Machine-learning estimates, not calculations

When the nearest-neighbour pair of the Li_Al substitutional defect and the As_N substitutional defect in wurtzite AlN is calculated with estimated HSE06 (remark: shallow levels aren't counted), the +4/+3 level relative to the VBM is 0.69 eV.

We ran ML-HSE06 on a single O vacancy immediately neighbouring substitutional Fe on the Si site in hafnon (HfSiO4) (remark: shallow levels aren't counted) and found that its position of the -2/-3 level above the VBM is 6.64 eV.

When a nearest-neighbor pair of an oxygen atom at an interstitial site and an iron interstitial in monoclinic ZrO2 is calculated with ML-estimated HSE06, the binding energy for Fe_i(+2) + O_i(-2) → Fe_i–O_i(0) is 1.44 eV.

We ran estimated HSE06 on an extra, interstitial Ga atom beside F on the N site in wurtzite GaN (P63mc) (remark: shallow levels aren't counted) and found that its thermodynamic +1/0 level above the valence band is 3.02 eV.